To the reader: each result here is what a machine-learned model estimates the named functional would give, not a calculation or measurement. Some random noise has been added.

Property: pair binding energy (energy of the isolated neutral defects minus that of the neutral pair); system: the Fe interstitial and an interstitial B atom on neighbouring sites in AlAs; ML-predicted HSE06 value: about 2.8 eV.
For the neutral-pair binding energy for Bi occupying one O site and Te occupying one O site side by side in α-quartz SiO2, the ML-predicted HSE06 value is 0.1 eV.
ML-predicted HSE06 | a defect pair in monolayer WS2 with one La atom in place of a host W atom next to Mg on the W sublattice | neutral-pair binding energy | 0.7 eV
The ML-predicted HSE06 value of the binding energy (energy released when two neutral defects form a neutral pair) for zinc-blende GaAs with a single Sr atom replacing Ga sitting right next to Mn occupying one Ga site is about 1.14 eV.
For GaN (P63mc) with substitutional O on the N site sitting right next to one P atom in place of a host N atom, the binding energy (energy released when two neutral defects form a neutral pair) expected from ML-predicted HSE06 is 1.1 eV.
We consider a defect pair in BeO (P63mc) with an interstitial N atom next to a single Li atom replacing Be, for which the ML-predicted HSE06 binding energy (drop in energy from two distant neutral defects to one neutral pair) is 1.8 eV.
For Fe substituting for W in the first coordination shell of a single Sc interstitial in WSe2 (P63/mmc), the complex binding energy (sum of the two neutral formation energies minus that of the neutral pair) expected from ML-predicted HSE06 is 2.3 eV.
Estimated neutral binding energy (referenced to the two isolated neutral defects, positive if pairing is favoured) for Pt at an interstitial site in the first coordination shell of an extra B atom between lattice sites in wurtzite BeO (ML-predicted HSE06): 1.9 eV.
According to ML-predicted HSE06, the defect binding energy (pair and separate parts all uncharged, positive means bound) for the 1NN complex of the Y-on-Ge substitution with a single P atom replacing O in quartz-type GeO2 equals 2.9 eV.
When Pd at an interstitial site and Mo at a site normally held by Zn in adjacent positions in the wurtzite ZnO lattice (remark: all defects neutral) is treated with ML-predicted HSE06, the pairwise binding energy is about 1.3 eV.
Next is Y at a site normally held by Si and a single Cu interstitial in adjacent positions in the zircon, ZrSiO4 lattice, where ML-predicted HSE06 puts the binding energy (energy released when two neutral defects form a neutral pair) at 6.3 eV.
For the neutral binding energy (referenced to the two isolated neutral defects, positive if pairing is favoured) of the nearest-neighbour pair of W substituting for Cd and a single S interstitial in zinc-blende CdTe, ML-predicted HSE06 yields 2.20 eV.
